Task: estimate the ML-r2SCAN+U result for CoIn2AlO6 (space group R3, rhombohedral).
Answer: vibrational free energy at 50 K 74 meV atom⁻¹

Q: What does ML-r2SCAN meta-GGA give for Zr3TiC2In2 (space group P3m1, trigonal)?
A: The real permittivity ε′ at 633 nm is 4.